ML-DFT-r2SCAN gives amorphous Ta68Ti25Nb7 oxide (remark: a learned potential made the glass) a static dielectric constant ε_0 of 21.6.
ML-DFT-r2SCAN predicts that Si2RuCu2 (P4/mbm) has an intrinsic resistivity at 300 K of 20.5 micro-ohm cm.